Estimated by a model fitted to DFT

ML-r2SCAN+rVV10 run on P2_1/m HfSe3(101) on a Fd-3m Ge(100) substrate finished: work of separation (WoS) = 0.81 J/m²
ML-r2SCAN+rVV10 run on Fm-3m BaSe(100) on Pnma Ca2Ge(100) finished: work of separation (WoS) = 0.89 J/m²
ML-r2SCAN+rVV10 run on Pm-3m NbIr3(100) on a Fm-3m LiCl(100) substrate (remark: this method failed a lab check: work of separation) finished: work of separation (WoS) = 0.79 J/m²
ML-r2SCAN+rVV10 run on Pm-3m TbHg(110) on an I4/mmm K2HgO2(001) substrate (remark: this method failed a lab check: work of separation) finished: work of separation (WoS) = 1.56 J/m²
ML-r2SCAN+rVV10 run on P4_2/mnm TaO2(100) on a Pnma PtGe(011) substrate finished: work of separation (WoS) = 0.75 J/m²
ML-r2SCAN+rVV10 run on P4/mmm CuAu(001) on a P6/mmm YCu5(10-10) substrate finished: work of separation (WoS) = 3.34 J/m²
ML-r2SCAN+rVV10 run on P6_3mc CdSe(10-10) on a R-3m Bi2Se3(0001) substrate finished: work of separation (WoS) = 0.31 J/m²
ML-r2SCAN+rVV10 run on Pm-3m LaCd(110) on F-43m AlAs(110) (remark: this method failed a lab check: work of separation) finished: work of separation (WoS) = 1.8 J/m²
ML-r2SCAN+rVV10 run on Pm-3m HoRh(110) on P21/c As2S3(010) (remark: this method failed a lab check: work of separation) finished: work of separation (WoS) = 2.18 J/m²
ML-r2SCAN+rVV10 run on Pm-3m TmAu(111) on R-3m B13C2(0001) finished: work of separation (WoS) = 3.27 J/m²
ML-r2SCAN+rVV10 run on Na(110)–W2C(111) interface (remark: this method has passed no lab check, and failed one on pairs that react) finished: interfacial cleavage energy = 1.43 J/m²
ML-r2SCAN+rVV10 run on P4/nmm LaOBr(001) on a R-3m KPrTe2(10-14) substrate finished: work of separation (WoS) = 0.26 J/m²